Ag<sub>3</sub>PdF<sub>6</sub> (P2<sub>1</sub>/c, no. 14); ML-r2SCAN; hole mass: 4.5 m_e